These calculated values have been blurred a little, so none is exact

1. HfO2 (space group P21/c), potassium migration by the interstitial mechanism, monoclinic, charge +1: approximate r2SCAN migration enthalpy (along [0 1 0]) 2.4 eV
2. Ag (space group Fm-3m), Ni migration by the vacancy mechanism, fcc, on Ag's site, paired with a vacancy of Ag: approximate r2SCAN diffusion barrier (in all three dimensions) 0.63 eV
3. AlAs, Mo on interstitial sites with charge 0, zinc-blende: approximate HSE06 (remark: At the highest saddle the closed shell isn't the lowest electronic state; If the spin changes on the way, to 4 unpaired electrons, the barrier in r2SCAN could be as low as 2.25 eV; If the spin changes on the way, to 4 unpaired electrons, the barrier in HSE06 could be as low as 2.22 eV; If the spin changes on the way, to 2 unpaired electrons, the barrier in r2SCAN in the smaller cell could be as low as 2.72 eV) migration enthalpy (in all three dimensions) 3.15 eV
4. rutile TiO2, interstitial Si, q = +4: approximate r2SCAN migration enthalpy (along [0 0 1]) 0.35 eV